These notes report only estimates from a machine-learned model of what the named methods would give, not calculations or measurements. Some random noise has been added.

The neutral-pair binding energy that estimated HSE06 assigns to one Al atom in an interstitial position next to S substituting for O in zircon, ZrSiO4 is about 0.2 eV.
For a system consisting of one Ag atom in an interstitial position next to S occupying one N site in wurtzite AlN, the estimated HSE06 binding energy (cost of moving the two defects far apart, all species neutral) is 0.4 eV.
The estimated HSE06 number for the pair binding energy (neutral charge states, negative if unbound) of GeO2 (P42/mnm) containing one vanadium atom in place of a host Ge atom and one C atom in an interstitial position as nearest neighbours is 0.92 eV.
For reference, the estimated HSE06 pair binding strength (energy by which the neutral pair lies below its separate neutral constituents) for an extra Hf atom between lattice sites directly beside a single vanadium interstitial in α-Al2O3 is 0.8 eV.
Q: What is the estimated HSE06 pairwise binding energy for an empty Be lattice site in the first coordination shell of Cu substituting for Be in wurtzite BeO (remark: all defects neutral)? A: 2.1 eV.
Result for the S interstitial adjacent to S substituting for N in bulk hexagonal BN, estimated HSE06 level, defect-pair binding energy (all species neutral, positive for attraction): 5.2 eV.
When the N_i defect next to the Sr_Y substitutional defect in Y2O3 is treated with estimated HSE06, the pair binding energy (energy of the isolated neutral defects minus that of the neutral pair) is 1.0 eV.
Estimated HSE06 | Te on the S sublattice next to substitutional As on the S site in zinc-blende ZnS (remark: all defects neutral) | defect-defect binding energy | 0.53 eV
For the Si-on-O substitution in the first coordination shell of one Pd atom in place of a host Ti atom in anatase TiO2, the binding energy (separated minus paired, all defects neutral) expected from estimated HSE06 is about 3.7 eV.
Question: For a defect pair in monolayer MoSe2 with the Li adatom next to an added F atom on top of the layer, what is the neutral-pair binding energy in estimated HSE06? Answer: 2.89 eV.
System: a complex of Na at a site normally held by Ga and the Zn vacancy at nearest-neighbour separation in InGaZnO4; functional: estimated HSE06; pair dissociation energy (energy needed to split the neutral pair into isolated neutral defects): -0.1 eV.
In estimated HSE06, the binding energy (energy released when two neutral defects form a neutral pair) associated with a defect pair in zinc-blende InP with a single Sr atom replacing In next to the H_P substitutional defect is 1.6 eV.
